Estimates, from a fitted model

ML-estimated band gap [eV]
PbMo0.5W0.5O4: 3.61
Cr2MoS0.1O5.9: 1.34
LiTl2Ta0.98Nb0.02Se4: 1.92
Sr0.1Pb0.9BiO2Cl: 2.67
CaSmMgTaO6 [Pc]: 4.64
Sb0.86Bi0.14SI: 1.75
RbYO2: 5.58
Tl0.6Rb0.4InTe2: 1.12
SiAg2Se3 [Cmc21, No. 36]: 1.90
K4Sn3Se14: 1.89
K0.05Na2.95N: 1.19
CsCeSeS: 2.43
InBiTe3 [R-3m, No. 166]: 0.29
CuGa0.3Cr0.7O2: 2.93
CuIn0.27Al0.73O1.94Se0.06: 2.75
C10F5Ag2N3O4: 3.59
KPr2CuS4: 1.85
Sn0.99B0.01O2 [P42/mnm, No. 136]: 3.81
Sr3Pr3(F3O7)2: 3.41
BrN: 3.26
ZrCd3Se2Cl6: 2.90
Cs2LiErCl6: 7.55
Tm1.94Bi0.06O3: 4.98
K2Na4Se3: 2.55